Provenance: each value below was estimated by a machine-learned model emulating the named method, and none was calculated or measured. Some random noise has been added.

The solute segregation energy (energy with the dopant at its preferred interface site less that with it in the semiconductor) for an extra Ti atom between lattice sites at the junction of TiAl3 and Si(111) (remark: an idealized interface), according to ML-r2SCAN, is -1.7 eV.
The entry for a single B interstitial in the interfacial region of Ca5Si3 (relaxed from COD 1525743)/Ge(111) (remark: an idealized interface) records the ML-r2SCAN bulk-to-interface transfer energy (dopant energy at the best interface site minus that in the semiconductor) as about -2.80 eV.
What does ML-r2SCAN give for the relaxed work of separation of the Ni(111)/KTaO3(110) (cubic perovskite structure) stack with a sheet density of 3.3e14 C atoms per cm² between the layers (remark: not checked against measurements)? about 0.7 J/m2.
In the ML-r2SCAN description of Ni(001) on SrO-ended SrTiO3(001) (cubic perovskite structure) with a sheet density of 1.1e15 S atoms per cm² trapped beneath the film (remark: not checked against measurements), the interfacial work of separation is 0.2 J/m2.
We report the ML-r2SCAN best-site segregation energy (interface minus semiconductor interior) for Te on the Si sublattice at the buried interface of ScNi2Ga (relaxed from COD 1523490)-covered Si(001) (remark: an idealized interface) as -1.13 eV.
ML-HSE06 | the 1NN complex of Mo occupying one Ge site with one Te atom in place of a host Ge atom in Ge (Fd-3m) | defect binding energy (pair and separate parts all uncharged, positive means bound) | about 1.6 eV
For the segregation energy (final minus initial energy as the dopant leaves the semiconductor interior for the best interface site) for amorphous Ga2O3 on Ge(001) with interstitial Pt at the interface (remark: an idealized interface; a learned potential made the glass), the ML-r2SCAN value is -1.2 eV.
In the ML-HSE06 description of interstitial Ti trapped by a dopant-vacancy complex of composition CV in Ge (Fd-3m), the incremental binding energy (separate cluster and interstitial minus the combined complex, all neutral) is about 4.33 eV.
According to ML-r2SCAN, the segregation energy (energy change on moving the dopant from inside the semiconductor to its most stable interface site) for one Sb atom in place of a host Si atom in the interfacial region of Ni2Si/SiGe(001) (remark: an idealized interface) equals -0.95 eV.
We consider a layer of Li(110) on a substrate of ζ-Fe2N-type Mo2C(111) with an amount of N equivalent to 0.42 ML sandwiched between them (remark: not checked against measurements), for which the ML-r2SCAN interfacial work of separation (both surfaces relaxed, impurity retained by the one that binds it more strongly) is 2.86 J/m².
The ML-r2SCAN number for the relaxed work of separation (impurity left on the energetically preferred surface) of a film of Sb(0001) on rutile-type TiO2(110) with a sheet density of 1.1e15 S atoms per cm² at the interface (remark: not checked against measurements) is 0.0 J/m².
Property: work of separation; system: TiO2-ended SrTiO3(001) (cubic perovskite structure) covered first with an amount of B equivalent to 0.38 ML and then with NiAl(110) (remark: not checked against measurements); ML-r2SCAN value: about 1.6 J/m².
The ML-r2SCAN+rVV10 prediction for the relaxed work of separation (impurity left on the energetically preferred surface) of a layer of Nb(110) on a substrate of Al2O3(11-20) (corundum structure) with B at 0.40 monolayer coverage sandwiched between them (remark: this method failed a lab check: a work of adhesion's change between two substrates) is 2.08 J/m2.
